Rough figures, taken from calculations and perturbed at random

approximate HSE06 hybrid DFT gives a titanium substitutional on hafnium complexed with a strontium substitutional on hafnium in HfO2 (Pca2_1) a binding energy E_b (isolated defects minus complex) for Sr_Hf²⁻ + Ti_Hf²⁻ -> (Sr_Hf–Ti_Hf)⁴⁻ of -0.66 eV.

approximate HSE06 hybrid DFT gives N on O's site next to Ti on Ga's site in β-Ga2O3 (C2/m) (remark: N_O–Ti_Ga(+4) may not be converged) an ε(4+/2+) − E_v of 0.68 eV.

approximate HSE06 hybrid DFT gives Ca on Al's site next to Si on Al's site in α-Al2O3 (R-3c) (remark: some electrons of Ca_Al–Si_Al(-4) may be the host's own; the host may rearrange around Ca_Al–Si_Al(-4); some electrons of Si_Al(-3) may be the host's own) a binding energy E_b (isolated defects minus complex) for Fermi level at the conduction band minimum of -0.09 eV.

approximate HSE06 hybrid DFT predicts that a substitutional antimony atom complexed with a substitutional indium atom in Si has a binding energy E_b (isolated defects minus complex) for Fermi level at the valence band maximum of 0.37 eV.

approximate HSE06 hybrid DFT gives Sc on Al's site next to Si on Al's site in wurtzite AlN (P63mc) a binding energy E_b (isolated defects minus complex) for Fermi level in the middle of the gap of 0.12 eV.

approximate HSE06 hybrid DFT gives a silicon substitutional on arsenic complexed with a selenium substitutional on arsenic in GaAs a binding energy E_b (isolated defects minus complex) for neutral pair from neutral constituents of 1.49 eV.

approximate HSE06 hybrid DFT predicts that oxygen at an interstitial site complexed with a vacancy in Ge has an ε(-/2-) − E_v of 0.49 eV.

approximate HSE06 hybrid DFT gives a sulfur substitutional on oxygen complexed with a fluorine substitutional on oxygen in ZnO a binding energy E_b (isolated defects minus complex) for F_O⁺ + S_O⁰ -> (F_O–S_O)⁺ of -0.06 eV.